Bi4 F24 Zn3 in Immm
functional: ML-r2SCAN meta-GGA
lowest free-carrier plasma energy: 0.5 eV

Ca1 Sc5 Te5 in C2/m
functional: ML-r2SCAN+rVV10
spectral width of the hyperbolic regime: 0.00 eV

Ag1 Ni1 Rh1 Y1 in F$\bar{4}$3m
functional: ML-r2SCAN meta-GGA
reflectivity at the bottom of the spectral dip: 45 %

As2 La1 Li2 Na1 in P$\bar{3}$m1, at 300 kelvin
functional: ML-r2SCAN meta-GGA
frequency at which the normalised accumulated lattice thermal conductivity reaches 90%: 131 cm-1